Actually the ML-estimated bulk modulus B of Cr₀.₉₉V₀.₀₁ is 152 GPa.
Moreover, Ca(BrO₃)₂ has an ML-estimated compression modulus of 14.2 GPa.
The room-temperature ML-estimated bulk modulus in Ta₃Al₂ is 246 GPa.
ML-estimated bulk modulus K of In0.01Al0.99Br3 is 7.2 GPa at RT.
Inset: Ru3O; ML-estimated bulk modulus = 200 gigapascals.
Na6Mn3H2O7 | ML-estimated bulk modulus K | 24.5 GPa
LiCuI3, ML-estimated bulk modulus K: 13 GPa (RT)
TeS is characterized by a room-temperature ML-estimated bulk modulus of 23.2 GPa.
Li3YFe4O12, ML-estimated bulk modulus: 200 GPa (RT)
GdRuP3, ML-estimated bulk modulus: 150 GPa (RT)
Yes — the room-temperature ML-estimated bulk modulus of monoclinic Te₃P₂ (P2₁/c, monoclinic) is 26.5 GPa.
Bear in mind that Zr₃Ti₂CuO₇ has an ML-estimated bulk modulus B of 182 GPa.